Machine-learning estimates, not calculations

{"formula": "Hf₃Ge₂(100)/CuAu₃(110)", "xc": "surrogate r2SCAN+rVV10", "interfacial work of separation [J/m2]": 3.61}
{"formula": "TiSi₂(010) (Cmcm)/PdCoO₂(011̄5)", "xc": "surrogate r2SCAN+rVV10", "interfacial work of separation [J/m2]": 4.23}
{"formula": "Pm-3m LuMg(111) on C2/m ZnV2O6(10-1)", "xc": "surrogate r2SCAN+rVV10", "remark": "this method failed a lab check: work of separation", "interfacial work of separation [J/m2]": 4.09}
{"formula": "Mo₃B₂(201)/Ta₂B(001)", "xc": "surrogate r2SCAN+rVV10", "interfacial work of separation [J/m2]": 5.17}
{"formula": "Co₂Al₉(001)/PtAs₂(100)", "xc": "surrogate r2SCAN+rVV10", "remark": "this method failed a lab check: work of separation", "interfacial work of separation [J/m2]": 2.33}
{"formula": "Fm-3m Rh2P(111) on Pm-3m LuPd(100)", "xc": "surrogate r2SCAN+rVV10", "interfacial work of separation [J/m2]": 3.9}
{"formula": "YB₆(111)/Co₂AlSi₂(011̄1)", "xc": "surrogate r2SCAN+rVV10", "interfacial work of separation [J/m2]": 2.13}
{"formula": "Pm-3m TaIr3(100) on Fd-3m HfW2(111)", "xc": "surrogate r2SCAN+rVV10", "interfacial work of separation [J/m2]": 6.55}
{"formula": "AgLaOS(001)/La₄Ti₃O₁₂(0001)", "xc": "surrogate r2SCAN+rVV10", "interfacial work of separation [J/m2]": 1.06}
{"formula": "InP(110)/Li₂Te(110)", "xc": "surrogate r2SCAN+rVV10", "interfacial work of separation [J/m2]": 0.46}
{"formula": "MgTe(112̄0)/RbSmS₂(0001)", "xc": "surrogate r2SCAN+rVV10", "interfacial work of separation [J/m2]": 0.23}
{"formula": "NbRh₃(100)/VB₂(101̄1)", "xc": "surrogate r2SCAN+rVV10", "interfacial work of separation [J/m2]": 4.48}
{"formula": "hexagonal Co(0001)/CoGa₃(001)", "xc": "surrogate r2SCAN+rVV10", "interfacial work of separation [J/m2]": 3.19}
{"formula": "TaRu(101)/ScPd₃(110)", "xc": "surrogate r2SCAN+rVV10", "interfacial work of separation [J/m2]": 4.01}
{"formula": "PbTe(100)/CaZnF₄(001)", "xc": "surrogate r2SCAN+rVV10", "interfacial work of separation [J/m2]": 0.32}
{"formula": "Ca(111)–Sr-ended SrSnO₃(010) interface", "xc": "surrogate r2SCAN+rVV10", "remark": "this method failed a lab check: a work of adhesion's change between two substrates", "interfacial work of separation [J/m2]": 1.22}
{"formula": "Ti₂InN(0001)/CaCN₂(112̄0)", "xc": "surrogate r2SCAN+rVV10", "remark": "this method failed a lab check: work of separation", "interfacial work of separation [J/m2]": 1.35}
{"formula": "Cmc21 Ag5SbS4(110) on R-3m KLaTe2(01-12)", "xc": "surrogate r2SCAN+rVV10", "interfacial work of separation [J/m2]": 1.03}
{"formula": "MoB₂(101̄1)/Tl(0001)", "xc": "surrogate r2SCAN+rVV10", "interfacial work of separation [J/m2]": 1.97}
{"formula": "VB₂(101̄1)/CuInS₂(110)", "xc": "surrogate r2SCAN+rVV10", "remark": "this method failed a lab check: work of separation", "interfacial work of separation [J/m2]": 1.19}
{"formula": "Be(0001)–PdSi(111) interface", "xc": "surrogate r2SCAN+rVV10", "remark": "this method has passed no lab check, and failed one on pairs that react", "interfacial work of separation [J/m2]": 2.34}
{"formula": "TmTl(110)/WB₂(0001)", "xc": "surrogate r2SCAN+rVV10", "interfacial work of separation [J/m2]": 3.37}
{"formula": "KMgF₃(110)/HfGeTe₄(010)", "xc": "surrogate r2SCAN+rVV10", "interfacial work of separation [J/m2]": 0.27}
{"formula": "cubic La(100)/Cu₃Au(100)", "xc": "surrogate r2SCAN+rVV10", "interfacial work of separation [J/m2]": 2.87}
{"formula": "YGa₂(112̄0)/MgO₂H₂(0001)", "xc": "surrogate r2SCAN+rVV10", "remark": "this method failed a lab check: work of separation", "interfacial work of separation [J/m2]": 0.59}
{"formula": "NbC(100)/PtIn₂(110)", "xc": "surrogate r2SCAN+rVV10", "interfacial work of separation [J/m2]": 1.43}
{"formula": "R-3c LaCuO3(01-12) on Fm-3m Ir(111)", "xc": "surrogate r2SCAN+rVV10", "interfacial work of separation [J/m2]": 3.23}
{"formula": "Sr₂Ge(100)/Ta₂O₅(111)", "xc": "surrogate r2SCAN+rVV10", "interfacial work of separation [J/m2]": 1.38}
{"formula": "TiAl(101)–Ni₂B(101) interface", "xc": "surrogate r2SCAN+rVV10", "remark": "this method has passed no lab check, and failed one on pairs that react", "interfacial work of separation [J/m2]": 4.54}
{"formula": "Fm-3m SrO(100) on R-3m KLaO2(10-14)", "xc": "surrogate r2SCAN+rVV10", "interfacial work of separation [J/m2]": 1.38}
{"formula": "Fd-3m YRh2(110) on I-43m Pd16S7(110)", "xc": "surrogate r2SCAN+rVV10", "interfacial work of separation [J/m2]": 3.47}
{"formula": "tetragonal MoO₂(100)/Hf₃Ge₂(100)", "xc": "surrogate r2SCAN+rVV10", "interfacial work of separation [J/m2]": 2.74}